Machine-learning estimates, not calculations

Compound; Functional; Remark; Work of separation W_sep [J/m2]
ScPd3 (111) (Pm-3m) grown on LaRh (001) (Cmcm); ML-r²SCAN+rVV10; -; 2.61
R-3m Y2C(0001) on P4/mmm FeNi(001); ML-r²SCAN+rVV10; -; 2.99
YIr2 (111) (Fd-3m) grown on ZrN (100) (Fm-3m); ML-r²SCAN+rVV10; -; 2.67
Fm-3m PbS(100) on P-3m1 Pr2O2S(0001); ML-r²SCAN+rVV10; -; 0.52
Ima2 Ca2Al2O5(010) on Pnma LaYO3(001); ML-r²SCAN+rVV10; -; 1.83
P42/mnm V8N(100) on Fm-3m LaBi(100); ML-r²SCAN+rVV10; -; 2.27
Ta4N5 (001) (I4/m) grown on LiGa (100) (Fd-3m); ML-r²SCAN+rVV10; -; 1.8
I4/mcm Ta2B(001) on Fm-3m Ag(100); ML-r²SCAN+rVV10; -; 3.28
WB2 (0001) (P63/mmc) grown on CuAl2 (101) (I4/mcm); ML-r²SCAN+rVV10; -; 4.19
ErMg (110) (Pm-3m) grown on HfW2 (100) (Fd-3m); ML-r²SCAN+rVV10; -; 3.65
ZrH2 (112) (I4/mmm) grown on ZnWO4 (010) (P2/c); ML-r²SCAN+rVV10; this method failed a lab check: work of separation; 1.57
W2C (101) (Pbcn) grown on NbAs (101) (I41md); ML-r²SCAN+rVV10; -; 3.99
I4/mcm Mo2B(001) on Pm-3m SrTiO3(100); ML-r²SCAN+rVV10; this method failed a lab check: work of separation; 3.3
Nb3B2 (100) (P4/mbm) grown on NaF (100) (Fm-3m); ML-r²SCAN+rVV10; this method failed a lab check: work of separation; 0.98
VB2 (10-12) (P6/mmm) grown on CsBr (100) (Pm-3m); ML-r²SCAN+rVV10; this method failed a lab check: work of separation; 0.84
Ta2Si (112) (I4/mcm) grown on GeTe (111) (Fm-3m); ML-r²SCAN+rVV10; this method failed a lab check: work of separation; 2.54